{"formula": "tetragonal calcium fluorobromide (CaBrF)", "sg": "P4/nmm, no. 129", "xc": "ML-r2SCAN", "static k value": 8.7}
{"formula": "CaLaPd5As2", "sg": "P4/mmm", "xc": "ML-r2SCAN", "predicted band-gap energy [eV]": 0.00}
{"formula": "Ca4Ta2O9", "sg": "P21/c", "case": "Tm on Ca's site", "xc": "ML-r2SCAN with HSE06 band edges", "remark": "further charges may be stable; 4f levels left out", "(+/0) defect level above the top of the valence band [eV]": 5.13}
{"formula": "monoclinic Cu2HfRuS5 (1 0 0) surface", "sg": "C2, no. 5", "xc": "ML-r2SCAN+rVV10", "surface formation energy [J/m2]": 0.58}